ML-r2SCAN+rVV10 predicts that a Sb(0001) coating on YPO$_4$(100) (remark: this method failed a lab check) has a reversible work per unit area to separate the interface into two free surfaces of 0.3 J m⁻².
ML-r2SCAN with HSE06's shift gives amorphous Ba58Al42 oxynitride with 48% N (remark: a learned potential made the glass; this method failed a lab check) an estimated optical band gap E$_g$ from the Tauc plot of 2.7 eV.
ML-r2SCAN gives LiAl$_3$SiSb$_2$ (P3m1) a r2SCAN electronic dielectric constant of 11.
ML-r2SCAN gives Pu5Si3 (I4/mcm) a bulk elastic modulus of 64 GPa.
ML-HSE06 predicts that La$_{36}$Mo$_5$O$_{66}$(TeO$_6$) (P-1) has an estimated energy gap of 3.9 eV.
ML-HSE06 predicts that the (100) surface of Ra2Sr2Mn2SnMo3O16 (C2/m) (from the bulk band edges) has an IP of 4.0 eV.
ML-RPBE predicts that a (-112)-oriented HfMo$_3$O$_6$ surface (P-1) has a RPBE E$_{ad}$(CO) of -1.2 eV.
ML-r2SCAN gives the (112) surface of Ba4Al3Sn (Pmm2) a specific surface energy of 0.5 J m⁻².